crystal; functional; remark; work of separation W_sep without relaxation [J/m^2]
Cr3Y on amorphous Al2O3; ML-r2SCAN; a learned potential made the glass; 3.09
W3Mg/ZrO2 interface; ML-r2SCAN; a learned potential made the glass; 2.52
N/Al2O3 interface; ML-r2SCAN; a learned potential made the glass; 1.61
crystalline Re3W/HfO2 interface, interfacial oxygen 7 nm⁻²; ML-r2SCAN; a learned potential made the glass; 2.18
largely disordered Sc/Al2O3 interface; ML-r2SCAN; a learned potential made the glass; 4.78
Tl3W/SiO2 interface; ML-r2SCAN; a learned potential made the glass; 0.14
Ir3Al/Al2O3 interface, interfacial oxygen 7 nm⁻²; ML-r2SCAN; a learned potential made the glass; 2.69
Nb3Fe on amorphous ZrO2; ML-r2SCAN; a learned potential made the glass; 3.34